Output of a DFT surrogate for known or invented materials (not first-principles results).

ML-r2SCAN+rVV10 predicts that amorphous Fe39Ti36Al25 oxide (remark: a learned potential made the glass) has a Young's modulus (Y) of 120 GPa.

ML-r2SCAN predicts that NiZn on amorphous SiO2 (remark: a learned potential made the glass; this method failed a lab check) has an effective work function (EWF) of 3.9 eV.

ML-r2SCAN+rVV10 with HSE06 band edges predicts that the 4H-CdBr2 (0001) [4H polytype]/orthorhombic KAuO2 (011) heterojunction has a valence band offset ΔEv (positive if lower in the substrate) of -1.9 eV.

ML-HSE06 predicts that Ca4Mn2As2Te3 in #139 has a predicted E_gap of 1.4 eV.

ML-HSE06 gives VTeSe2 in P2/m a predicted E_gap of 0.0 eV.

ML-r2SCAN+rVV10 gives the (211) surface plane of SiSe2 in #122 (from the bulk band edges) an ionisation energy of 6.8 eV.

ML-r2SCAN predicts that amorphous SiO2/HfO2 with an oxide layer of 75% Li and 25% Sn (remark: a learned potential made the glass; this method failed a lab check; the HfO2 is largely crystalline) has a ΔVth of -0.71 V.

ML-r2SCAN+rVV10 gives Ca (111) in contact with Ni2Si (101) (remark: this method failed a lab check) an ideal work of separation (W_sep) of 2.6 J/m^2.